Estimates, from a fitted model

# ML-estimated bulk modulus [GPa]; ML-estimated highest phonon frequency [cm⁻¹]; ML-estimated melting temperature [K]; ML-estimated Debye temperature [kelvin]
Ge0.5TePb0.5, 31.2 159 824 150
CrInS2, 58 355 1311 256
HoZnPd2, 113 189 1431 220
RbAlSn3O8, 120 879 1842 424
O12Sc, 13.7 1549 392 277
Mn2SiO5, 132 999 1658 548
Ni4Sb7.8Sn4.2, 75 211 962 242
Na8PtS6, 31.3 345 1081 282
EuP6O10, 29.3 1195 794 317
CrMoI, 49.5 322 1382 206
Ba4Si2O7F2, 77 956 1900 346
Re0.99W0.01P2 (No. 194), 218 503 1946 519
Zn3Ga2Si6O18, 138 1104 1697 573
NaCl(PbO3)2, 38.4 941 826 223
CoGe(OH)6 (No. 86), 70 3037 745 518
LuO2, 185 799 2381 401